Properties predicted by machine learning for possibly hypothetical materials (not simulated directly)

Calculations on Fe(110) deposited on polar orthorhombic hafnia-structured HfO2(100) with ML-r2SCAN+rVV10 (remark: this method failed a lab check) yield a work of separation of 1.90 J/m².
Calculations on SrSb2O6 (strontium metaantimonate) (P6_3/mcm) with ML-r²SCAN yield a mean lattice thermal conductivity with one isotope of each element at 300 K by the Boltzmann equation in r2SCAN of 11.5 W/(m K).
With ML-r2SCAN+rVV10, we obtain for Au2Rb4Br7Cl7 (Pn-3) a hole mass of 2.99 m_e.
Calculations on a-As–Sb–Te–Se (27 at.% As, 34 at.% Sb, 12 at.% Te and 27 at.% Se) with ML-r2SCAN+rVV10 (remark: a learned potential made the glass) yield a density of 5.40 g/cm³.
With ML-r2SCAN with HSE06 band edges, we obtain for a beryllium-on-magnesium antisite defect (BeMg) in BeMgSi3As2P4 (I-4m2) (under the most favorable growth conditions for the defect) (remark: further charges may be stable) a formation energy with Fermi level in mid gap of 0.07 eV.
With ML-r²SCAN, we obtain for Li2ReSi3O9 (Amm2) a hole mass of 7.2 m_e.
Calculations on the AlGeTe homobilayer with ML-r2SCAN+rVV10 (remark: this method failed a lab check) yield a work of separation of 0.241 J/m².
Calculations on C16H14CoO8 (P21/c) with ML-r2SCAN+rVV10 yield a hole mass of 14.3 m_e.
With ML-HSE, we obtain for C14H15BrN2O (P2_1) a predicted band gap of 4.26 eV.
Calculations on a-Ge–Te–Se (35 at.% Ge, 51 at.% Te and 14 at.% Se) with ML-r2SCAN+D3 (remark: a learned potential made the glass) yield a predicted gap without tail states of 1.00 eV.
Calculations on a-Sb–Te–Se (23 at.% Sb, 66 at.% Te and 11 at.% Se) with an ML model of a learned potential yield a density of 5.90 g/cm³.
Calculations on Na3Ca2LaGaF13 (I4/mcm) with ML-r²SCAN yield a hole mass of 7.9 m_e.
With ML-HSE, we obtain for Cu7In7Np7Cl51 (C2/m) a predicted band gap of 1.14 eV.
With ML-r2SCAN+rVV10, we obtain for Pt(001) deposited on TiSi(001) (remark: this method failed a lab check) a work of separation of 4.94 J/m².
Calculations on InFeK2Te4 (I-42m) with ML-r2SCAN+rVV10 yield a hole mass of 0.99 m_e.
Calculations on the ZrSeS homobilayer with ML-r2SCAN+rVV10 (remark: this method failed a lab check) yield a work of separation of 0.278 J/m².
Calculations on a (10-13) slab of CuFe6YGe5O15 (P6_3/mmc) (from the bulk band edges) with ML-r²SCAN yield an ionization potential of 4.53 eV.
Calculations on a (001) slab of Sn2Mg2AsP3 (C2) with ML-r²SCAN yield a surface energy of 0.82 J/m².
With ML-r2SCAN with HSE06 band edges, we obtain for Ti on Si's site in ZnSiAs2 (I-42d) (remark: further charges may be stable) a transition level above valence band (0/-1) of 1.05 eV.
With ML-r²SCAN, we obtain for the (103) surface of HoRu2Si2 (I4/mmm) a surface energy of 1.90 J/m².
Calculations on a neutral boron vacancy (VB) in Si3B4 (Cmcm) (B-rich limit) with ML-r²SCAN yield a formation energy of 2.27 eV.
Calculations on CdNa4O3 (Cc) with ML-r2SCAN+rVV10 yield a shear modulus of 21.7 GPa.
Calculations on Sr3V2O8(0001) [R-3m] on GaAs(100) [F-43m], coincidence cell 2 with ML-r2SCAN+rVV10 with HSE06 band edges yield a valence offset (film less substrate) of -3.81 eV.
Calculations on a (210) slab of MgHgSe2 (Pna2_1) with ML-r²SCAN yield an ionization potential of 6.04 eV.